Estimates for ideal, clean interfaces

{"formula": "CuZn(110) on TaN-ended Ta2N(11−21) (ε-Fe2N structure)", "xc": "estimated r2SCAN+rVV10", "remark": "this method has passed no lab check, and failed one on pairs that react", "interfacial cleavage energy [J/m2]": 3.1}
{"formula": "UO₂F₂(0001) with a hexagonal MoTe₂(0001) overlayer", "xc": "estimated r2SCAN+rVV10", "work of separation (WoS) [J/m2]": 0.19}
{"formula": "P63/mmc Mg(0001) on P63/mmc Hf3Al3C5(0001)", "xc": "estimated r2SCAN+rVV10", "work of separation (WoS) [J/m2]": 1.77}
{"formula": "Pnma SrHfO3(010) on Fm-3m PbS(100)", "xc": "estimated r2SCAN+rVV10", "work of separation (WoS) [J/m2]": 1.36}
{"formula": "ZnSe(110) with a Sc₅Si₃(101̄0) overlayer", "xc": "estimated r2SCAN+rVV10", "remark": "this method failed a lab check: work of separation", "work of separation (WoS) [J/m2]": 1.89}
{"formula": "TiAlN₂(001) [rock salt (100)] with a TbMg(110) overlayer", "xc": "estimated r2SCAN+rVV10", "work of separation (WoS) [J/m2]": 2.06}
{"formula": "ThTe(110) with a NbAu₂(112̄0) overlayer", "xc": "estimated r2SCAN+rVV10", "work of separation (WoS) [J/m2]": 2.48}
{"formula": "I4/mcm Co2B(110) on Fm-3m Ag(110)", "xc": "estimated r2SCAN+rVV10", "work of separation (WoS) [J/m2]": 2.75}
{"formula": "Re(0001) on TaN-terminated Ta₂N(112̄1)", "xc": "estimated r2SCAN+rVV10", "remark": "this method has passed no lab check, and failed one on pairs that react", "interfacial cleavage energy [J/m2]": 4.67}
{"formula": "TaSb₂(201̄) with a VRh₃(100) overlayer", "xc": "estimated r2SCAN+rVV10", "work of separation (WoS) [J/m2]": 3.1}
{"formula": "In(001) with a PdAs₂(100) overlayer", "xc": "estimated r2SCAN+rVV10", "work of separation (WoS) [J/m2]": 1.38}
{"formula": "cubic ZrO₂(111) with a Rb₂O(111) overlayer", "xc": "estimated r2SCAN+rVV10", "work of separation (WoS) [J/m2]": 0.42}
{"formula": "tetragonal YSi₂(001) with a NiSb(101̄1) overlayer", "xc": "estimated r2SCAN+rVV10", "work of separation (WoS) [J/m2]": 2.84}
{"formula": "AlF₃(0001) with a HoTl(111) overlayer", "xc": "estimated r2SCAN+rVV10", "remark": "this method failed a lab check: work of separation", "work of separation (WoS) [J/m2]": 1.6}
{"formula": "1T'-MoTe₂(001) with a Ti₃Se₄(101̄0) overlayer", "xc": "estimated r2SCAN+rVV10", "work of separation (WoS) [J/m2]": 0.91}
{"formula": "Lu₂Si₂O₇(010) with a Nb₃B₄(001) overlayer", "xc": "estimated r2SCAN+rVV10", "remark": "this method failed a lab check: work of separation", "work of separation (WoS) [J/m2]": 1.83}
{"formula": "Cu₃Au(111) on TaN-terminated Ta₂N(1̄21̄1)", "xc": "estimated r2SCAN+rVV10", "remark": "this method has passed no lab check, and failed one on pairs that react", "interfacial cleavage energy [J/m2]": 3.21}
{"formula": "ZrSiO₄(110) with a TaNi₂(001) overlayer", "xc": "estimated r2SCAN+rVV10", "remark": "this method failed a lab check: work of separation", "work of separation (WoS) [J/m2]": 1.3}
{"formula": "Nb₂C(201) with an IrGe₄(101̄0) overlayer", "xc": "estimated r2SCAN+rVV10", "work of separation (WoS) [J/m2]": 3.57}
{"formula": "Ca₂Ge(100) with a Ti₃AlC(100) overlayer", "xc": "estimated r2SCAN+rVV10", "remark": "this method failed a lab check: work of separation", "work of separation (WoS) [J/m2]": 1.52}
{"formula": "KBrO₃(112̄0) with a fcc Co(100) overlayer", "xc": "estimated r2SCAN+rVV10", "remark": "this method failed a lab check: work of separation", "work of separation (WoS) [J/m2]": 3.78}
{"formula": "P6/mmm NbAu2(10-10) on Pnnm NiSb2(101)", "xc": "estimated r2SCAN+rVV10", "work of separation (WoS) [J/m2]": 2.88}
{"formula": "Cu₂ZnSnS₄(100) with a Cu(100) overlayer", "xc": "estimated r2SCAN+rVV10", "remark": "this method failed a lab check: work of separation", "work of separation (WoS) [J/m2]": 1.62}
{"formula": "CdTe(100) with a PdS(001) overlayer", "xc": "estimated r2SCAN+rVV10", "work of separation (WoS) [J/m2]": 0.9}
{"formula": "Fm-3m NdTe(100) on Fm-3m NaH(100)", "xc": "estimated r2SCAN+rVV10", "remark": "this method failed a lab check: work of separation", "work of separation (WoS) [J/m2]": 0.39}
{"formula": "TiSi₂(021) (Cmcm) with a Mo₃B₂(110) overlayer", "xc": "estimated r2SCAN+rVV10", "work of separation (WoS) [J/m2]": 4.33}
{"formula": "PtGeSe(010) with a LiF(100) overlayer", "xc": "estimated r2SCAN+rVV10", "work of separation (WoS) [J/m2]": 0.29}
{"formula": "Fm-3m Na2O(110) on R-3m KPrO2(10-14)", "xc": "estimated r2SCAN+rVV10", "work of separation (WoS) [J/m2]": 0.78}
{"formula": "SrMoO₄(001) with a ZrB₂(0001) overlayer", "xc": "estimated r2SCAN+rVV10", "remark": "this method failed a lab check: work of separation", "work of separation (WoS) [J/m2]": 2.16}
{"formula": "Pm-3m TaIr3(111) on F-43m CdTe(111)B", "xc": "estimated r2SCAN+rVV10", "remark": "this method failed a lab check: work of separation", "work of separation (WoS) [J/m2]": 1.93}
{"formula": "ScPt₃(111) with a CrB(010) overlayer", "xc": "estimated r2SCAN+rVV10", "work of separation (WoS) [J/m2]": 4.26}
{"formula": "Pbcm CaNb2O4(010) on Pbcn MgNb2O6(100)", "xc": "estimated r2SCAN+rVV10", "work of separation (WoS) [J/m2]": 3.12}